ML estimates for real and hypothetical materials:

| Compound | Symmetry | System | Functional | Remark | Result |
|---|---|---|---|---|---|
| Cs2YP2S7 | C2 | - | ML-DFT (r2SCAN) | - | bulk modulus K 16.1 GPa |
| Bi16Co11PtSc2Ti6 | Cm | (11-1) slab | ML-DFT (r2SCAN) | - | E_vac − EF 4.16 eV |
| Au(111) on Nb2O5(110) (B-type pentoxide structure) | - | - | ML-r2SCAN+rVV10 | this method failed a lab check | ideal work of separation 0.68 J/m^2 |
| Al2GeS | Pna21 | Ge migration by the vacancy mechanism, charge: 2, path: the easiest | ML-r2SCAN+rVV10 on a learned potential's paths | - | E_mig 1.49 eV |
| AgTaO3/AgNbO3 on LaInO3(001) | - | - | an ML model of a dielectric-dependent hybrid with spin–orbit coupling | this method failed a lab check | valence band offset of the first layer with respect to the second layer -0.22 eV |
| CoIn7O12 | C2/c | - | ML-hybrid DFT (HSE06) | - | high-frequency relative permittivity 4.29 |
| CaO6SnTi2 | Pmm2 | - | ML-hybrid DFT (HSE06) | - | predicted electronic band gap 2.54 eV |
| amorphous Al2O3–HfO2–ZrO2–TiO2 (22.7 mol% Al2O3, 30.7 mol% HfO2, 28.2 mol% ZrO2, 18.4 mol% TiO2) | - | - | ML-DFT (r2SCAN) | a learned potential made the glass | εs 17.3 |
| GeIn4Sb2Te | I-4 | Sn_In defect | ML-DD-RSH-CAM | further charges may be stable | transition level ε(+/0) measured from the VBM 0.43 eV |
| InNd2Pt2Sn3 | Cm | - | ML-DFT (r2SCAN) | - | plasma frequency 3.39 eV |
| Ga2LiNi | C2/m | - | ML-DFT (r2SCAN) | - | room-temperature resistivity 12.3 μΩ-cm |
| amorphous In83Mo17 oxide | - | - | ML-r2SCAN+rVV10 | a learned potential made the glass | ρ 6.74 g/cm^3 |
| Ga4SnAs2Te | I-42m | - | ML-GW (G₀W₀@r2SCAN) | - | predicted electronic band gap 0.89 eV |
| AgGaHg2S4 | I-42m | (001) slab, from the bulk band edges | ML-hybrid DFT (HSE06) | - | ionization energy 5.97 eV |
| YbSi2 (11-20)/SrBi2Ta2O9 (100) | - | - | ML-r2SCAN+rVV10 with HSE06 band edges | this method failed a lab check | Schottky barrier height for electrons 0.58 eV |
| CaPt4Ga6 | P-6m2 | (10-11) surface | ML-DFT (r2SCAN) | - | E_vac − EF 3.90 eV |